Calculated results with some random noise added

Crystal  System  Functional  Energy of the -1/-2 transition above the valence band top [eV]
wurtzite AlN  Hf replacing an Al atom next to a vacant Al site  approximate HSE06  2.57